crystal & space group & theory & result \\
\hline
Cs6Ca8MgC12O36 & P2_1/c & ML-HSE06 hybrid DFT & optical dielectric constant 2.52 \\
In2TeSe2 & I4_1md & ML-r2SCANh & optical dielectric constant 5.63 \\
calcium zinc phosphate (CaZn2(PO4)2) & R-3m & ML-r2SCAN meta-GGA & optical dielectric constant 3.02 \\
AgNi(SO4)2 & C2/m & ML-HSE06 hybrid DFT & optical dielectric constant 4.53 \\
GeSb2Se4 & Cc & ML-r2SCAN meta-GGA & ion-clamped dielectric constant (r²SCAN) 15.6 \\
Sr6YCu(BO3)6 & P-1 & ML-r2SCAN+U and HSE06 & optical dielectric constant 3.41 \\
CuIr2TeO6 & P1 & ML-HSE06 hybrid DFT & optical dielectric constant 8.1 \\
Mn2HfSe4 & P-3m1 & ML-r2SCAN meta-GGA & optical dielectric constant 8.9 \\
Pb2AsTaO6 & Fm-3m & ML-r2SCAN meta-GGA & ion-clamped dielectric constant (r²SCAN) 6.76 \\
Ca3Cd4As2F24 & I4/mmm & ML-HSE06 hybrid DFT & optical dielectric constant 2.07 \\
K6ReSn2Cl18 & P-1 & ML-r2SCAN+U+rVV10 and HSE06 & optical dielectric constant 2.91 \\
Sr2Ge3O8 & P2_1/c & ML-r2SCAN0 & optical dielectric constant 2.65 \\
dicalcium germanate (Ca2GeO4) & Fddd & ML-r2SCAN meta-GGA & ion-clamped dielectric constant (r²SCAN) 3.11 \\
AcAlO3 & Pm-3m & ML-HSE06 hybrid DFT & optical dielectric constant 4.03 \\
SnGeSe2 & R3m & ML-HSE06 hybrid DFT & optical dielectric constant 13.6 \\
NaZrBO4 & I-4 & ML-r2SCAN meta-GGA & optical dielectric constant 3.25 \\